Surrogate-model predictions for materials that may not exist (not simulated directly):

With ML-r2SCAN+rVV10, we obtain for the (0001) surface of RbK2Ag3Sb2 (R-3m) an E_vac − E_VBM of 2.71 eV.